Estimates for ideal, clean interfaces

At the surrogate r²SCAN+rVV10 level, body-centered cubic tungsten (110) on a Ni₅Ge₃ (100) substrate shows an ideal work of separation of 4.6 J/m². According to surrogate r²SCAN+rVV10, P6/mmm ThNi2(10-11) on Cmcm ZrGe2(001) has an ideal work of separation of 2.6 J/m². At the surrogate r²SCAN+rVV10 level, Hf₅Si₃ (0001) on a Pt₃Ge₂ (101) substrate shows an ideal work of separation of 4.2 J/m². At the surrogate r²SCAN+rVV10 level, Imm2 Cu2GeTe3(010) on I4/mmm Bi2O2Se(103) (remark: this method failed a lab check: work of separation) shows an ideal work of separation of 0.5 J/m². According to surrogate r²SCAN+rVV10, I41md NbP(001) on P63mc ZnO(10-10) (remark: this method failed a lab check: work of separation) has an ideal work of separation of 2.5 J/m². At the surrogate r²SCAN+rVV10 level, tungsten disilicide (001) on a lead selenide (110) substrate (remark: this method failed a lab check: work of separation) shows an ideal work of separation of 1.3 J/m². According to surrogate r²SCAN+rVV10, holmium (0001) on a Ta₂Ni (110) substrate has an ideal work of separation of 4 J/m². At the surrogate r²SCAN+rVV10 level, trimolybdenum silicide (100) on an indium germanate (010) substrate (remark: this method failed a lab check: work of separation) shows an ideal work of separation of 2.3 J/m².